Estimates, from a fitted model

Columns: ML-estimated bandgap [electronvolts]; ML-estimated volume per atom [Å³]; ML-estimated formation enthalpy [eV/atom]; ML-estimated coefficient of thermal conductivity [W/(cm K)]
AgScSiS$_4$ 2.47 20 -1.2 0.0113
GdO$_6$TaZr 4.59 12.7 -3.6 0.0302
La$_{1.91}$Sr$_{0.09}$CuO$_4$ 2.04 13.8 -2.9 0.0324
ZnSc$_2$Te$_{0.23}$Se$_{3.77}$ 1.24 24 -1.6 0.0199
Cr$_2$Si$_{0.92}$Te$_{0.08}$O$_4$ (R$\bar{3}$) 3.14 11.0 -2.4 0.0344
Na2Mg2Te3O12 3.82 11.8 -1.8 0.0364
La$_{0.5}$Eu$_{1.5}$O$_3$ 3.82 15.7 -3.5 0.0304
As$_{1.94}$Sb$_{0.06}$S$_3$ 2.43 24 -0.18 0.0147
ZrS$_{1.97}$Se$_{0.03}$O$_6$ (P2$_1$/c) 4.77 15.4 -2.1 0.0317
Si$_{0.4}$Ge$_{0.6}$O$_2$ 6.32 12.9 -2.4 0.087
Al$_{0.58}$In$_{0.42}$N 3.15 12.2 -1.0 0.229
RbAg$_2$AsO$_4$ (I$\bar{4}$2m) 2.50 16.1 -1.2 0.0113
MgHgGeSe4 1.91 26 -0.63 0.0080
NiO$_{0.97}$F$_{0.03}$ 3.86 9.2 -1.3 0.220
FeP$_7$S$_3$O$_{22}$ 3.50 13.7 -2.0 0.0336
Ba$_3$Er$_2$(AsS$_4$)$_4$ 2.47 25 -1.2 0.0096
Cu0.01Sn0.99Se2 1.14 26 -0.42 0.051
BeAg2GeSe0.8S3.2 2.64 20 -0.50 0.0054
BaY$_2$O$_4$ 5.22 15.6 -3.7 0.0262
KNaBi$_2$Se$_4$ 0.77 28 -0.74 0.0068
LiGa(SnSe$_3$)$_2$ 2.13 27 -0.69 0.0107
ScCu0.75Fe0.25Ca0.03O2 (R-3m) 2.81 12.4 -2.7 0.0392
BaCrAsO$_5$ (P3$_1$21) 2.70 14.5 -2.4 0.0265
Al$_{0.84}$Te$_{0.95}$Se$_{0.05}$ 2.17 31 -0.59 0.0242
ZnIn$_2$TeS$_3$ 2.30 26 -0.73 0.0197
Na$_5$Ba$_{0.03}$Ge$_2$Ag$_{0.97}$S$_7$ 2.87 23 -1.0 0.0071
Y(InS$_2$)$_3$ 1.27 22 -1.1 0.0126
Y$_{0.06}$MgLu$_{1.94}$S$_4$ 3.27 23 -2.1 0.0323
Sn0.9Ti0.1P2Se3S3 1.71 25 -0.31 0.0109
RbSmSnS$_4$ 2.54 28 -1.5 0.0104
Nd$_2$CoPO$_6$ 2.58 11.8 -3.0 0.0240
LiInSi 0.61 20 -0.21 0.081